formula	space group	method	bulk modulus [GPa]
Hf6IrBi2	P-62m, hexagonal	ML-r2SCAN meta-GGA	127